* tetragonal Gd$_{4}$Th$_{12}$TiAg$_{4}$Pd$_{3}$ in P4mm, tetragonal: ML-r²SCAN Drude plasma energy ħΩ_p 2.84 eV
* hexagonal Nd$_{3}$TiN$_{5}$ in P6$_{3}$/mcm, hexagonal, (21-30) slab: ML-r²SCAN workfunction 2.28 eV
* tetragonal Ta$_{4}$CrMn$_{3}$ in P4/mmm, tetragonal, (001) slab: ML-r²SCAN surface energy σ 3.27 J m-2
* orthorhombic Sr$_{2}$TaN$_{3}$ in Cmc2$_{1}$, orthorhombic: ML-r²SCAN total (electronic + ionic) dielectric constant 10.9
* hexagonal RuGa$_{2}$In$_{3}$ in P-6m2, hexagonal: ML-r²SCAN Drude plasma energy ħΩ_p 4.90 eV
* monoclinic Sn$_{2}$Ti$_{3}$O$_{8}$ in C2/m, monoclinic, (31-1) slab: ML-r²SCAN E$_{vac}$ − E$_{VBM}$ 5.86 eV
* hexagonal Fe$_{15}$VRu$_{8}$Pt$_{8}$ in P-62m, hexagonal: ML-r²SCAN shear modulus 87 GPa
* Al3TeS2 in Cm, (001) surface, from the bulk band edges: ML-r2SCAN+rVV10 E$_{vac}$ − E$_{VBM}$ 5.32 eV
* tetragonal Cs$_{2}$HgPdF$_{6}$ in I4/mmm, tetragonal, (114) slab: ML-r²SCAN E$_{vac}$ − E$_{VBM}$ 5.61 eV
* tetragonal ScAu$_{2}$Ge$_{2}$ in P4/mbm, tetragonal: ML-LDA estimated VBM–CBM gap 0.00 eV
* orthorhombic Nb$_{3}$V$_{2}$Ru$_{5}$S$_{20}$ in Cmmm, orthorhombic: ML-r2SCAN, quasi-harmonic to first order α$_{V}$/3 at 300 K (r2SCAN) 8.3 ppm/K
* tetragonal TaCuMn$_{2}$ in P4/mmm, tetragonal, (102) slab: ML-r²SCAN workfunction 4.52 eV
* orthorhombic CeTaNiMo$_{2}$C$_{4}$ in Amm2, orthorhombic: ML-r²SCAN electrical resistivity at 300 K 87 uOhm cm
* TaAl$_{3}$ contact on c-BN (001): ML-r²SCAN interfacial energy 3.19 J m-2
* melt-quenched amorphous Ge/La-doped SiO$_{2}$ (15 cation % Ge and 4 cation % La): ML-r²SCAN (remark: a learned potential made the glass) static dielectric constant 4.59
* Ti5RhMg2 in P-4m2: ML-r²SCAN shear modulus 40.1 GPa
* K2RbTaO4 in R-3: ML-PBE0 optical permittivity ε$_{opt}$ 2.38
* melt-quenched amorphous gallium-arsenic-tellurium-selenium (8 at.% Ga, 17 at.% As, 67 at.% Te and 8 at.% Se): ML-HSE06 (remark: a learned potential made the glass) estimated bandgap without tail states 1.29 eV
* orthorhombic Ca$_{10}$Al$_{7}$In$_{7}$Se$_{2}$S$_{29}$ in Cmcm, orthorhombic: ML-r2SCAN+rVV10 (remark: without LO-TO splitting) highest Γ-point phonon frequency 518 1/cm
* orthorhombic CuMgO₂ (201) surface in Cmme, from the bulk band edges: ML-r²SCAN E$_{vac}$ − E$_{VBM}$ 4.28 eV
* trigonal Zn$_{6}$FeSi$_{7}$Sn$_{3}$P$_{16}$ in P-31m, trigonal: ML-r²SCAN total (electronic + ionic) dielectric constant 20.1
* cubic ordered Mg$_{0.75}$Zn$_{0.25}$O in P-43m, cubic, N$_{O}$: ML-HSE06 (remark: further charges may be stable) acceptor ionization energy (-1/0) 2.75 eV
* monoclinic BaAgTe$_{2}$ in C2/c, monoclinic, Te vacancy hopping, ion charge: 1, path: the easiest: ML-r2SCAN on a learned potential's paths diffusion energy barrier 0.61 eV
* TmTi2SbO8 in P21/c, (111) surface: ML-r²SCAN (remark: 4f levels left out) E$_{vac}$ − E$_{VBM}$ 7.33 eV